Estimates, from a fitted model

Columns: ML-estimated Debye θ [kelvins]; ML-estimated thermal conductivity [W/(m K)]; ML-estimated bulk modulus [GPa]; ML-estimated melting point T_m [K]; ML-estimated Young's modulus [GPa]
Tb3FeB7 | 609 7.6 170 2309 314
BaNi2 | 177 11.0 60 1161 51
Nb₂₀.₄Ru₁.₇₁Mn₃.₉₉Ge₃.₉ | 397 9.1 200 2038 244
Mo₀.₅₆V₀.₄₄ | 418 87 220 2217 225
YPd₃Si₂ | 323 12.7 150 1662 147
KLuCr₀.₇₅W₁.₂₅O₈ | 293 2.73 90 1417 78
Zn₄Ni₇Sb₆ [#229] | 279 35.0 110 1124 113
Ti₅PbSn₄ [#123] | 301 3.45 100 1564 132
CaP₂Ru | 377 9.6 100 1621 140
ScCo2Ge2 | 411 30.4 140 1603 181
Li(CoSe)₂ | 230 3.90 47 1137 52
Sr₂SiS₄ [#11] | 269 1.29 40 1594 49.1
KNiCu₇Se₂Cl₉O₈ | 226 1.60 29 801 38.8
CrBi2 | 153 5.4 56 843 54
Zr₄Fe₇Si₆ | 493 6.5 170 1953 264
Sr₂Ni₂CuP₂O₂ | 318 9.3 90 1513 135